orthorhombic RbSr2US5 [Immm] / ML-r2SCAN+rVV10 / G 21.9 GPa
rhombohedral Ta4S10 [R3] / ML-r2SCAN+rVV10 / G 18.5 GPa
hexagonal CsCr3Te3 [P63/m] / ML-PBEsol / G 14.3 GPa
Cu5AgAu4 [P4/mmm] / ML-r2SCAN / G 33.6 GPa
Dy2ScGe2 [P4/mbm] / ML-r2SCAN / G 60 GPa
tetragonal MgInCu6 [P4/mmm] / ML-r2SCAN / G 37.9 GPa
tetragonal Ti2FeHg2 [I4/mmm] / ML-r2SCAN / G 31.6 GPa
tetragonal MgTi4O9 [P4/n] / ML-r2SCAN / G 39.3 GPa